Predictions of a model fitted to DFT

With ML-DFT (r2SCAN), we obtain for the MnMgSb$_4$O$_{12}$(041) surface (Cmmm, orthorhombic) an ionization potential of 5.73 eV.

Calculations on the (11-20) surface of Cs4MgCl6 (R-3c) with ML-r2SCAN+U+rVV10 yield an ionization potential of 6.03 eV.

Calculations on the (010) facet of SeF$_4$ (selenium(IV) fluoride) (Fdd2, orthorhombic) with ML-r2SCAN+rVV10 yield an ionization potential of 9.29 eV.

Calculations on the BeLiAgF$_4$(10-10) surface (P6$_3$, hexagonal) with ML-DFT (r2SCAN) yield an ionization potential of 6.60 eV.